Output of a DFT surrogate (not simulated directly)

formula, theory, remark, ideal work of separation (W_sep) [J m-2]
Pbcn Mo2C(101) on P-3m1 CaI2(0001), ML-r2SCAN+rVV10, this method failed a lab check, 0.55
"Mg₂Sn (111) on top of PaAs (111)B (F4̄3m), coincidence cell 2", ML-r2SCAN+rVV10, this method failed a lab check, 1.35
Cr (110) on top of La₂Zr₂O₇ (110), ML-r2SCAN+rVV10, this method failed a lab check, 1.15
Ag₂O₃ (010) on top of HoMg (110), ML-r2SCAN+rVV10, this method failed a lab check, 6.85
Au (110) on top of SrZn₂P₂ (101̄1), ML-r2SCAN+rVV10, this method failed a lab check, 1.39
VNi₃ (101) on top of AgScO₂ (011̄2), ML-r2SCAN+rVV10, this method failed a lab check, 2.77
MgSiN₂ (010) on top of TiS₃ (001), ML-r2SCAN+rVV10, this method failed a lab check, 0.40
TiSi₂ (001) (Fddd) on top of Sr₂SnS₄ (010), ML-r2SCAN+rVV10, this method failed a lab check, 0.95
P4/nmm LaOBr(001) on R-3 ScCl3(0001), ML-r2SCAN+rVV10, this method failed a lab check, 0.20
Nb₃B₂ (100) on top of BaCu₄S₃ (010), ML-r2SCAN+rVV10, this method failed a lab check, 2.27
NiAl (110) on top of rhombohedral MoS₂ (0001), ML-r2SCAN+rVV10, this method failed a lab check, 0.65
LuVO₄ (100) on top of cubic C (111), ML-r2SCAN+rVV10, this method failed a lab check, 2.10
MgGeAs₂ (100) on top of MgSe (100), ML-r2SCAN+rVV10, this method failed a lab check, 0.51
Li₂Se (110) on top of HfH₂ (101), ML-r2SCAN+rVV10, this method failed a lab check, 0.84
Ag₃AsS₄ (010) on top of hexagonal Co (101̄0), ML-r2SCAN+rVV10, this method failed a lab check, 2.35
Pnma Ca2GeO4(010) on I-42d CuGaS2(101), ML-r2SCAN+rVV10, this method failed a lab check, 1.09